Estimated by a model fitted to DFT

We ran ML-predicted HSE06 on the chromium–vacancy pair (Cr_Si–V_Si) in Si-I (remark: shallow levels aren't counted) and found that its (0/−1) charge transition level above the VBM is 0.71 eV.
We ran estimated HSE06 on F on N's site next to interstitial F in BN (space group F-43m) (remark: shallow levels aren't counted) and found that its (0/−1) charge transition level above the VBM is 5.06 eV.
We ran ML-predicted HSE06 on bromine replacing oxygen neighboring silicon replacing germanium (Br_O–Si_Ge) in hexagonal GeO2 (remark: shallow levels aren't counted) and found that its (+1/0) charge transition level above the VBM is 4.93 eV.
When copper replacing zirconium neighboring an interstitial beryllium atom (Cu_Zr–Be_i) in tetragonal ZrSiO4 (space group I41/amd, No. 141) is calculated with ML-predicted HSE06 (remark: shallow levels aren't counted), the (+1/0) charge transition level above the VBM is 1.12 eV.
We ran ML-estimated HSE06 on arsenic replacing copper neighboring scandium replacing copper (As_Cu–Sc_Cu) in cuprite Cu2O (remark: shallow levels aren't counted) and found that its (+2/+1) charge transition level above the VBM is 1.04 eV.
We ran surrogate HSE06 on C on Se's site next to P on Se's site in 2H-WSe2 (space group P63/mmc) (remark: shallow levels aren't counted) and found that its (0/−1) charge transition level above the VBM is 0.33 eV.
We ran ML-estimated HSE06 on fluorine replacing oxygen neighboring the oxygen self-interstitial (F_O–O_i) in alpha-Al2O3 (space group R-3c, No. 167) (remark: shallow levels aren't counted) and found that its (+2/+1) charge transition level above the VBM is 0.74 eV.
We ran ML-predicted HSE06 on phosphorus replacing oxygen neighboring an interstitial copper atom (P_O–Cu_i) in monoclinic HfO2 (space group P21/c, No. 14) (remark: shallow levels aren't counted) and found that its (+7/+6) charge transition level above the VBM is 1.22 eV.
We ran ML-estimated HSE06 on lithium replacing gallium neighboring an interstitial vanadium atom in wurtzite GaN (remark: shallow levels aren't counted) and found that its (+2/+1) charge transition level above the VBM is 0.33 eV.
When boron replacing aluminum neighboring carbon replacing aluminum (B_Al–C_Al) in wurtzite AlN is calculated with ML-estimated HSE06 (remark: shallow levels aren't counted), the (−1/−3) charge transition level above the VBM is 5.06 eV.
We ran ML-predicted HSE06 on As on O's site next to interstitial H in hexagonal La2O3 (space group P-3m1) (remark: shallow levels aren't counted) and found that its (+8/+6) charge transition level above the VBM is 0.78 eV.
We ran estimated HSE06 on tantalum replacing indium neighboring the oxygen vacancy (Ta_In–V_O) in monoclinic InGaZnO4 (space group P2/m, No. 10) (ordered alloy phase) (remark: shallow levels aren't counted) and found that its (+4/+2) charge transition level above the VBM is 2.15 eV.